Estimates, from a fitted model

Columns: ML-estimated band gap E_g [eV]; ML-estimated room-temperature thermal conductivity [W/(cm K)]
BaCdSiS4 | 3.7, 0.0103
Ga0.41Cu0.55Ge0.59S2 | 2.4, 0.0228
CaGe0.85P2Sn0.15 | 1.7, 0.0417
Y2BaMnO6 | 2.1, 0.0197
K7Ru3Br15O2 | 1.2, 0.0060
RbGd(MoO4)2 | 3.9, 0.0242
In1.7Ga0.3NiSe4 | 1.1, 0.0170
Ag15As4S16Cl3 | 2.0, 0.00245